# Estimates from a network trained on simulations for materials that may not exist

In0.875Al0.125As/In0.1875Al0.0625Ga0.75Sb on GaAs0.0625Sb0.9375(001)
functional: ML-HSE06 with spin–orbit coupling
remark: this method failed a lab check
CBO (In0.1875Al0.0625Ga0.75Sb relative to In0.875Al0.125As): 0.73 eV

In0.1875Ga0.8125As0.6875Sb0.3125/Hg0.25Mg0.75S0.3125Se0.6875 (substrate: InP(001))
functional: ML-HSE06 with spin–orbit coupling
remark: this method failed a lab check
CBO (Hg0.25Mg0.75S0.3125Se0.6875 relative to In0.1875Ga0.8125As0.6875Sb0.3125): 0.12 eV

InxGa1−xSb (x = 0.125)/In0.375Ga0.625As0.375Sb0.625 (substrate: GaSb(001))
functional: ML-HSE06 with spin–orbit coupling
remark: this method failed a lab check
CBO (In0.375Ga0.625As0.375Sb0.625 relative to In0.125Ga0.875Sb): -0.36 eV

InxGa1−xP (x = 0.5)/AlxGa1−xAs (x = 0.8125) (substrate: GaP0.625Sb0.375(001))
functional: ML-HSE06 with spin–orbit coupling
remark: this method failed a lab check
CBO (Al0.8125Ga0.1875As relative to In0.5Ga0.5P): 0.08 eV

AlxGa1−xAs (x = 0.9375)/In0.375Al0.5Ga0.125As (substrate: InP(001))
functional: ML-HSE06 with spin–orbit coupling
remark: this method failed a lab check
CBO (In0.375Al0.5Ga0.125As relative to Al0.9375Ga0.0625As): -0.12 eV

InAs/In0.9375Ga0.0625P on GaSb(110)
functional: ML-HSE06 with spin–orbit coupling
remark: this method failed a lab check
CBO (In0.9375Ga0.0625P relative to InAs): 0.24 eV

AlP/ZnS0.375Se0.25Te0.375 on Si(110)
functional: ML-HSE06 with spin–orbit coupling
remark: this method failed a lab check
CBO (ZnS0.375Se0.25Te0.375 relative to AlP): 0.31 eV

InxGa1−xP (x = 0.3125)/ZnxMg1−xSe (x = 0.875) (substrate: GaAs(001))
functional: ML-HSE06 with spin–orbit coupling
remark: this method failed a lab check
CBO (Zn0.875Mg0.125Se relative to In0.3125Ga0.6875P): -0.12 eV

In0.5Al0.4375Ga0.0625As/In0.75Al0.25As0.625P0.375 (substrate: InP(001))
functional: ML-HSE06 with spin–orbit coupling
remark: this method failed a lab check
CBO (In0.75Al0.25As0.625P0.375 relative to In0.5Al0.4375Ga0.0625As): -0.09 eV

In0.5Ga0.5As/GaAs0.6875Sb0.3125 on Al0.25Ga0.75Sb(110)
functional: ML-HSE06 with spin–orbit coupling
remark: this method failed a lab check
CBO (GaAs0.6875Sb0.3125 relative to In0.5Ga0.5As): 0.18 eV

InxGa1−xAs (x = 0.375)/indium phosphide (substrate: GaAs(001))
functional: ML-HSE06 with spin–orbit coupling
remark: this method failed a lab check
CBO (InP relative to In0.375Ga0.625As): 0.18 eV

Si0.25Ge0.6875Sn0.0625/Ge on AlAs(001)
functional: ML-HSE06 with spin–orbit coupling
remark: this method failed a lab check
CBO (Ge relative to Si0.25Ge0.6875Sn0.0625): -0.03 eV

In0.3125Al0.6875As0.5625P0.4375/AlAs1−xSbx (x = 0.0625) (substrate: GaAs(001))
functional: ML-HSE06 with spin–orbit coupling
remark: this method failed a lab check
CBO (AlAs0.9375Sb0.0625 relative to In0.3125Al0.6875As0.5625P0.4375): -0.06 eV

Al0.0625Ga0.9375As0.25P0.75/AlxGa1−xAs (x = 0.5625) (substrate: GaAs(001))
functional: ML-HSE06 with spin–orbit coupling
remark: this method failed a lab check
CBO (Al0.5625Ga0.4375As relative to Al0.0625Ga0.9375As0.25P0.75): 0.20 eV

In0.6875Ga0.3125As0.1875P0.8125/In0.0625Al0.6875Ga0.25As0.5625Sb0.4375 (substrate: In0.625Al0.375As(001))
functional: ML-HSE06 with spin–orbit coupling
remark: this method failed a lab check
CBO (In0.0625Al0.6875Ga0.25As0.5625Sb0.4375 relative to In0.6875Ga0.3125As0.1875P0.8125): 0.73 eV

CdSe0.1875Te0.8125/InSb on CdTe(001)
functional: ML-HSE06 with spin–orbit coupling
remark: this method failed a lab check
CBO (InSb relative to CdSe0.1875Te0.8125): -0.26 eV

aluminum phosphide/tin (substrate: GaAs(110))
functional: ML-HSE06 with spin–orbit coupling
remark: this method failed a lab check
CBO (Sn relative to AlP): 0.01 eV

Zn0.75Cd0.1875Mg0.0625S0.125Se0.875/GaAs1−xPx (x = 0.75) (substrate: AlP(110))
functional: ML-HSE06 with spin–orbit coupling
remark: this method failed a lab check
CBO (GaAs0.25P0.75 relative to Zn0.75Cd0.1875Mg0.0625S0.125Se0.875): 0.36 eV

In0.125Al0.1875Ga0.6875P/GaAs1−xPx (x = 0.6875) (substrate: In0.012Al0.988As(110))
functional: ML-HSE06 with spin–orbit coupling
remark: this method failed a lab check
CBO (GaAs0.3125P0.6875 relative to In0.125Al0.1875Ga0.6875P): -0.04 eV

ZnxCd1−xSe (x = 0.375)/In0.5Al0.4375Ga0.0625As0.875Sb0.125 (substrate: Zn0.375Cd0.625Se(001))
functional: ML-HSE06 with spin–orbit coupling
remark: this method failed a lab check
CBO (In0.5Al0.4375Ga0.0625As0.875Sb0.125 relative to Zn0.375Cd0.625Se): 0.28 eV

InxAl1−xSb (x = 0.3125)/indium phosphide (substrate: InP(001))
functional: ML-HSE06 with spin–orbit coupling
remark: this method failed a lab check
CBO (InP relative to In0.3125Al0.6875Sb): -0.53 eV

AlxGa1−xAs (x = 0.125)/InxGa1−xAs (x = 0.5625) (substrate: InP(001))
functional: ML-HSE06 with spin–orbit coupling
remark: this method failed a lab check
CBO (In0.5625Ga0.4375As relative to Al0.125Ga0.875As): -0.34 eV

InxGa1−xP (x = 0.875)/In0.6875Al0.125Ga0.1875As (substrate: GaAs0.375Sb0.625(001))
functional: ML-HSE06 with spin–orbit coupling
remark: this method failed a lab check
CBO (In0.6875Al0.125Ga0.1875As relative to In0.875Ga0.125P): -0.28 eV

In0.1875Ga0.8125As0.75P0.25/In0.25Al0.75P on GaAs(001)
functional: ML-HSE06 with spin–orbit coupling
remark: this method failed a lab check
CBO (In0.25Al0.75P relative to In0.1875Ga0.8125As0.75P0.25): -0.02 eV